CoSi2 (111)/monolayer PdSe2 junction by ML-r²SCAN+rVV10 => unrelaxed interfacial cleavage energy 2.07 J/m^2
4H-SiC (0001) with a TiRh3 overlayer by ML-r²SCAN => interface energy per unit area 0.73 J/m^2
β-Al0.75In0.25GaO3/β-(Al0.625Ga0.375)2O3 heterostructure on β-In0.25Ga1.75O3(−201) by an ML model of a dielectric-dependent hybrid + spin-orbit coupling (remark: this method failed a lab check) => conduction band step from β-Al0.75In0.25GaO3 to β-Al1.25Ga0.75O3 0.43 eV
Sn (space group Fd-3m), Ge at infinite dilution by ML-r²SCAN => solution energy relative to the elemental solute 0.32 eV
PaLaPbO2 (space group I4mm), (110)-oriented surface by ML-r²SCAN+rVV10 => surface energy σ 1.14 J/m^2
Mn3MgSe4 (space group Pm-3m) by ML-r²SCAN+rVV10 => bulk modulus 73 GPa
V3Ge on InP(001) by ML-r²SCAN with HSE06 band edges (remark: this method failed a lab check) => n-type Schottky barrier height 0.42 eV
Si (100) with a Nb2Se overlayer, with segregated Te by ML-r²SCAN with HSE06 band edges (remark: this method failed a lab check) => n-type Schottky barrier height 0.38 eV
cubic GeTe (100) on a LaOBr (001) substrate by ML-r²SCAN+rVV10 (remark: this method failed a lab check) => work of interfacial separation 0.27 J/m^2
AgZn16SrNaS18 (space group P3m1), (11-20)-oriented surface by ML-r²SCAN+rVV10 => ionization potential 5.57 eV
Ag2La2O5 (space group C2/m), paired Ag-on-La and La-on-Ag antisites, charge: 0 by ML-r²SCAN => defect formation energy E_form of a closely spaced antisite pair 1.05 eV
In3Pt5 (space group C2/c), neutral platinum vacancy defect (VPt), Pt-rich by ML-r²SCAN => defect formation enthalpy ΔH_f 0.46 eV
Li6Cu6Sb3AsS16 (space group P-1) by ML-r²SCAN => ΔH_f -0.62 eV per atom
AlZn2MgCa (space group I-4m2) by ML-r²SCAN => bulk modulus 53 GPa
Zn6Te3Se2S (space group Pmn2_1) by ML-r²SCAN+rVV10 (remark: without LO-TO splitting) => ω_max(Γ) 282 cm-1
Mo3VGaS8 (space group R3m) by ML-r²SCAN => predicted bandgap energy 0.40 eV